langasite Ba<sub>3</sub>Fe<sub>3</sub>NbSi<sub>2</sub>O<sub>14</sub> / ML-r2SCAN+U (remark: without LO-TO splitting) / highest zone-center phonon frequency 988 cm⁻¹
monolayer arsenene supported on Pb(111) / ML-r2SCAN+rVV10 / unrelaxed work of separation 0.4 J/m²
LaTe on BeTe(001) / ML-r2SCAN with HSE06 band edges (remark: this method failed a lab check) / electron barrier 1.7 eV
La<sub>4</sub>Bi<sub>3</sub>IrO<sub>12</sub> (space group P-1, #2) / ML-HSE06 / estimated band gap 2.4 eV